None of the values below was calculated or measured; each is a machine-learned estimate of what the named method would yield. Some random noise has been added.

Surrogate HSE06 complex binding energy (sum of the two neutral formation energies minus that of the neutral pair) for the 1NN complex of the S_O substitutional defect with Re occupying one Si site in α-quartz SiO2: 1.88 eV.
For Si occupying one Ge site and an interstitial Pd atom in adjacent positions in the Ge (Fd-3m) lattice, we find the surrogate HSE06 pair binding energy (energy of the isolated neutral defects minus that of the neutral pair) to be about 0.39 eV.
Surrogate HSE06 | the nearest-neighbour configuration of Al substituting for Si and the S interstitial in SiGe, ordered as zinc blende (the real alloy is random) (remark: all defects neutral) | defect-pair binding energy | about 0.57 eV
For one Zr atom in an interstitial position at the interface of Cu on Ge(110) (remark: an idealized interface), the surrogate r2SCAN segregation energy is about -2.4 eV.
The entry for an extra Ni atom between lattice sites with the Mo-on-Ge substitution as its nearest neighbour in Ge (Fd-3m) records the surrogate HSE06 pair binding strength (energy by which the neutral pair lies below its separate neutral constituents) as about 1.51 eV.
Density functional theory with surrogate HSE06 puts the cumulative binding energy for the AsC3V complex in silicon (remark: all defects neutral) at about 3.6 eV.
Entry for SiGe, ordered as zinc blende (the real alloy is random) containing interstitial B and one Sn atom in place of a host Ge atom as nearest neighbours (remark: all defects neutral): surrogate HSE06 pairwise binding energy = 0.3 eV.
Surrogate r2SCAN+rVV10 puts the work of separation for In(101) deposited over F impurities at 7.5e14 cm⁻² on N-ended TaN(0001) (tungsten carbide structure) (remark: this method has passed no lab check, and failed one on pairs that react) at 2.1 J/m2.
In this work, the association energy (energy released on pairing, with all species neutral) for the nearest-neighbour pair of an extra Cr atom between lattice sites and substitutional W on the Sr site in tetragonal SrTiO3 at the surrogate HSE06 level is about 4.0 eV.
